ML-r2SCAN+rVV10 predicts that F-43m SiC(110) on Pm-3m YPt3(111) (remark: this method failed a lab check) has an ideal work of separation (W$_{sep}$) of 3.56 J m⁻².
ML-r2SCAN+rVV10 predicts that YIr$_{2}$ (100)/LaRhO$_{3}$ (100), coincidence cell 2 (remark: this method failed a lab check) has an ideal work of separation (W$_{sep}$) of 3.55 J m⁻².
ML-r2SCAN+rVV10 gives I4/mmm Ca2ZnN2(110) on P-3m1 SrHg2As2(10-11) (remark: this method failed a lab check) an ideal work of separation (W$_{sep}$) of 0.84 J m⁻².
ML-r2SCAN+rVV10 predicts that R-3m KYS2(0001) on Fm-3m NaI(100) (remark: this method failed a lab check) has an ideal work of separation (W$_{sep}$) of 0.19 J m⁻².
ML-r2SCAN+rVV10 gives I41/amd TiO2(112) on I-42d CuGaS2(101), fit 2 (remark: this method failed a lab check) an ideal work of separation (W$_{sep}$) of 0.59 J m⁻².
ML-r2SCAN+rVV10 gives P42/mnm IrO2(110) on P42/nmc HfO2(001) (remark: this method failed a lab check) an ideal work of separation (W$_{sep}$) of 2.05 J m⁻².
ML-r2SCAN+rVV10 gives Fd-3m YNi2(111) on P3221 SiO2(10-10) (remark: this method failed a lab check) an ideal work of separation (W$_{sep}$) of 3.63 J m⁻².
ML-r2SCAN+rVV10 gives Au (110)/CrN (100) (remark: this method failed a lab check) an ideal work of separation (W$_{sep}$) of 1.67 J m⁻².
ML-r2SCAN+rVV10 predicts that KF (100)/Yb (110) (remark: this method failed a lab check) has an ideal work of separation (W$_{sep}$) of 0.68 J m⁻².
ML-r2SCAN+rVV10 predicts that MgTe$_{2}$ (110)/ZrSiO$_{4}$ (110) (remark: this method failed a lab check) has an ideal work of separation (W$_{sep}$) of 0.72 J m⁻².
ML-r2SCAN+rVV10 predicts that KLuS$_{2}$ (0001)/PbS (110), coincidence cell 2 (remark: this method failed a lab check) has an ideal work of separation (W$_{sep}$) of 0.40 J m⁻².
ML-r2SCAN+rVV10 gives TaMoN (001)/ilmenite-type CaSnO$_{3}$ (10$\bar{1}$4), coincidence cell 2 (remark: this method failed a lab check) an ideal work of separation (W$_{sep}$) of 1.75 J m⁻².